amorphous In$_{0.51}$Sn$_{0.41}$Ge$_{0.08}$O$_{1.745}$ by ML-r²SCAN (remark: a learned potential made the glass) -> DC dielectric constant 15.1